Estimates, from a fitted model

For each compound: ML-estimated electrical resistivity [μΩ-cm]; ML-estimated bulk modulus B [GPa]; ML-estimated heat conductivity [W/m·K]
EuFe2Al9 | 95, 90, 8
Gd21Mn8Bi7Ru12 | 198, 74, 2.2
NdAl0.85Si1.15 | 57, 90, 4.2
Ta3NiN4 | 116, 290, 13
Si7W3 | 16.6, 220, 55
Cr0.1Ta0.9F0.964 | 177, 140, 2.6
LiSiSbPt3 | 49.8, 150, 16
Fe2Ge | 129, 150, 9
CuHfSb2 | 44.9, 90, 19
Sc6Hf2O | 97, 80, 5.7
LuPd2Al | 23.9, 130, 34
Mn4Ge7 | 134, 90, 7.9
Cr7Sb3 | 189, 90, 5.2
ScPd2Ge | 96, 140, 10
CeAgAl2.7Ga0.3 (Cmcm) | 45.6, 80, 18
YIr3B | 53, 230, 17
Ti2MnC | 80, 160, 20
TbTiB4 | 17.8, 200, 59
YbNi2B2N | 46.3, 190, 22
NaGe3 (Pm-3m) | 39.3, 42, 21
TmAsS | 161, 100, 5.0
CeRh2Ge2 (I4/mmm) | 70, 120, 14
RbEu(NiAs)4 | 70, 48, 12
Cr0.8Fe1.2As (P-62m) | 250, 130, 3.9